Machine-learning estimates, not calculations

monoclinic HfO2, C at an interstitial site paired with Sn occupying one Hf site at nearest-neighbour distance / ML-estimated HSE06 (remark: shallow levels aren't counted) / thermodynamic +1/0 level above the valence band: 3.05 eV